Task: estimate the ML-r2SCAN result for TiB2 on InAs(110).
Answer: interface energy per unit area 2.17 J/m2